Estimates for ideal, clean interfaces

Within ML-estimated r2SCAN+rVV10, I-4 Ni3P(100) on F-43m TiPtGe(110) (remark: this method failed a lab check: work of separation) is found to have a W_sep of 3.4 J/m^2.

hexagonal Hf(0001)/cubic TiIr3(100) was studied in ML-estimated r2SCAN+rVV10, where its W_sep equals 6.57 J/m^2.

Within ML-estimated r2SCAN+rVV10, Pm-3m RbGeI3(100) on Cmcm Sr2Ta2O7(010) is found to have a W_sep of 0.38 J/m^2.

orthorhombic LiC(101)/rhombohedral GaBO3(10-11) was studied in ML-estimated r2SCAN+rVV10, where its W_sep equals 0.81 J/m^2.

cubic V3Sn(111)/TiSi2(010) (Cmcm) was studied in ML-estimated r2SCAN+rVV10, where its W_sep equals 3.91 J/m^2.

Within ML-estimated r2SCAN+rVV10, Pm-3m Pd3Sn(110) on Pm-3m Na3OCl(110) (remark: this method failed a lab check: work of separation) is found to have a W_sep of 1.03 J/m^2.

Within ML-estimated r2SCAN+rVV10, Fm-3m Au(111) on P4/mmm MnPd(001) is found to have a W_sep of 3.19 J/m^2.

Within ML-estimated r2SCAN+rVV10, orthorhombic ZrSi2(021)/trigonal Ag2F(10-10) is found to have a W_sep of 2.07 J/m^2.

Within ML-estimated r2SCAN+rVV10, tetragonal Ta2Ni(110)/hexagonal MgB2(10-11) is found to have a W_sep of 4.57 J/m^2.

Within ML-estimated r2SCAN+rVV10, cubic YPt3(111)/hexagonal Hf(0001) is found to have a W_sep of 4.58 J/m^2.

Within ML-estimated r2SCAN+rVV10, hexagonal TaGe2(10-11)/trigonal Cs2PtC2(11-20) (remark: this method failed a lab check: work of separation) is found to have a W_sep of 0.86 J/m^2.

La(001) on TaN-ended TaN(11−21) (ε-TaN structure) was studied in ML-estimated r2SCAN+rVV10 (remark: this method has passed no lab check, and failed one on pairs that react), where its W_sep equals 2.91 J/m^2.

Within ML-estimated r2SCAN+rVV10, the interface between Rh(001) and VSi-terminated V3Si(001) (remark: this method has passed no lab check, and failed one on pairs that react) is found to have a W_sep of 5.82 J/m^2.

rhombohedral PdCoO2(0001)/trigonal AlPO4(0001) was studied in ML-estimated r2SCAN+rVV10 (remark: this method failed a lab check: work of separation), where its W_sep equals 2.37 J/m^2.

tetragonal Ir3Si(101)/hexagonal Ta2AlC(0001) was studied in ML-estimated r2SCAN+rVV10, where its W_sep equals 6.57 J/m^2.

Within ML-estimated r2SCAN+rVV10, cubic GdSb(100)/cubic ScAl3(110) is found to have a W_sep of 1.58 J/m^2.

Within ML-estimated r2SCAN+rVV10, hexagonal Re(10-11)/tetragonal Hf2Ge(101) is found to have a W_sep of 4.99 J/m^2.

orthorhombic Co2Si(001)/hexagonal Mn5Ge3(10-10) was studied in ML-estimated r2SCAN+rVV10, where its W_sep equals 3.14 J/m^2.

orthorhombic W2C(101)/orthorhombic SrSi6N8(110) was studied in ML-estimated r2SCAN+rVV10 (remark: this method failed a lab check: work of separation), where its W_sep equals 3.79 J/m^2.

tetragonal Cu2ZnGeS4(110)/monoclinic PbTi3O7(100) was studied in ML-estimated r2SCAN+rVV10, where its W_sep equals 0.49 J/m^2.

trigonal Ti2O(0001)/orthorhombic HfSi(110) was studied in ML-estimated r2SCAN+rVV10, where its W_sep equals 3.48 J/m^2.

Within ML-estimated r2SCAN+rVV10, cubic MgCu2(111)/orthorhombic CsS(010) (remark: this method failed a lab check: work of separation) is found to have a W_sep of 0.93 J/m^2.

Within ML-estimated r2SCAN+rVV10, cubic MgAg(110)/cubic DyH2(110) is found to have a W_sep of 1.31 J/m^2.

Within ML-estimated r2SCAN+rVV10, cubic Pd(100)/tetragonal MoO2(001) is found to have a W_sep of 2.13 J/m^2.